Estimates, from a fitted model

# ML-estimated formation enthalpy [eV/atom]; ML-estimated volume per atom [Å³]
thorium ruthenium oxide ThRu2O6: -2.11, 12.19
NpHg2 intermetallic: -0.28, 23.1
O4PdU: -2.37, 13.65
plutonium rhenium phosphide Pu2Re3P14: -0.57, 16.73
K4UTe5: -1.15, 38.3
sodium plutonium indium bromide NaPuIn2Br6: -1.45, 32.8
calcium polonide: -1.58, 34.6
thorium molybdenum oxide ThMoO5 [No. 11]: -2.90, 14.52
uranium molybdenum sulfide UMoS6: -0.98, 22.5
U5Cu4 intermetallic: 0.01, 19.17
thorium silicide Th5Si3: -0.72, 25.9
americium chloride AmCl2: -2.38, 26.5
ThGe2O6: -2.71, 13.15
ThPt3 intermetallic: -1.05, 18.37
cesium sodium uranium chloride Cs2NaUCl6: -2.30, 32.3
USn2O6: -2.59, 12.99